crystal	theory	remark	low-frequency dielectric constant
melt-quenched amorphous Y2O3–HfO2–P2O5 (72.1 mol% Y2O3, 19.8 mol% HfO2, 8.1 mol% P2O5)	ML-r²SCAN	a learned potential made the glass	17